Surrogate-model predictions

We ran ML-predicted HSE06 on Ag on Hf's site next to C on O's site in monoclinic HfO2 [P21/c] and found that its binding energy (positive if they attract) (Fermi level at mid-gap) is 4.13 eV. We ran ML-HSE06 on a germanium substitutional on aluminum paired with the cobalt interstitial in α-alumina and found that its binding energy (positive if they attract) (Ge_Al(-3) + Co_i(-1) → Ge_Al–Co_i(-4)) is 1.05 eV. We ran surrogate HSE06 on an indium substitutional on tungsten paired with a selenium substitutional on sulfur in 2H-tungsten disulfide [#194] and found that its binding energy (positive if they attract) (In_W(-1) + Se_S(0) → In_W–Se_S(-1)) is -0.06 eV. When a silver substitutional on titanium paired with an yttrium substitutional on titanium in tetragonal strontium titanate is calculated with ML-predicted HSE06 (remark: shallow levels aren't counted), the transition level above valence band (+1/0) is 0.39 eV. When substitutional indium paired with substitutional zinc in diamond cubic silicon [#227] is calculated with surrogate HSE06 (remark: shallow levels aren't counted), the transition level above valence band (+1/0) is 0.01 eV. We ran ML-predicted HSE06 on S on N's site next to interstitial Mn in wurtzite GaN [P63mc] and found that its binding energy (positive if they attract) (S_N(+1) + Mn_i(0) → S_N–Mn_i(+1)) is -0.11 eV. When substitutional calcium paired with substitutional sulfur in diamond-cubic germanium is calculated with ML-predicted HSE06, the binding energy (positive if they attract) (between neutral defects) is 2.48 eV. We ran ML-estimated HSE06 on a lithium substitutional on zirconium paired with a niobium substitutional on silicon in zirconium silicate (ZrSiO<sub>4</sub>) [#141] and found that its binding energy (positive if they attract) (Li_Zr(0) + Nb_Si(+1) → Li_Zr–Nb_Si(+1)) is 0.58 eV. We ran surrogate HSE06 on a sulfur substitutional on oxygen paired with a silicon-on-oxygen antisite in α-quartz silica [#154] (remark: shallow levels aren't counted) and found that its transition level above valence band (+3/+2) is 0.4 eV. When a molybdenum substitutional on indium paired with the hydrogen interstitial in zinc blende indium phosphide is calculated with estimated HSE06 (remark: shallow levels aren't counted), the transition level above valence band (+2/+1) is 0.69 eV. When substitutional tungsten paired with interstitial carbon in cubic diamond (carbon) is calculated with ML-estimated HSE06 (remark: shallow levels aren't counted), the transition level above valence band (+1/0) is 2.17 eV. We ran surrogate r2SCAN on the yttrium–vacancy pair moving on the tin sublattice in rutile tin dioxide (q=-5) and found that its migration barrier is 2.72 eV. When Ti migration by the vacancy mechanism in SiC [P63mc] (4H, on C's site, paired with a vacancy of C, charge -2) is calculated with surrogate r2SCAN, the migration barrier is 4.25 eV. We ran estimated HSE06 on a scandium substitutional on aluminum paired with the chromium interstitial in 2H-aluminum nitride and found that its binding energy (positive if they attract) (Sc_Al(0) + Cr_i(0) → Sc_Al–Cr_i(0)) is 0.58 eV. When an oxygen substitutional on nitrogen paired with the chlorine interstitial in boron nitride (BN) [#216] is calculated with ML-predicted HSE06 (remark: shallow levels aren't counted), the transition level above valence band (+1/0) is 2.7 eV. We ran surrogate r2SCAN on niobium hopping between interstitial positions in α-quartz germanium dioxide (q=+2) and found that its migration barrier is 0.91 eV.